A fitted model's guesses (not simulated directly)

Q: What does ML-r²SCAN give for YP5(0 1 1) in P21/m?
A: The surface energy is 0.81 J/m².

Task: estimate the ML-r²SCAN result for ordered Sc2AgIn0.5Ga0.5 in Immm.
Answer: shear modulus 37.6 GPa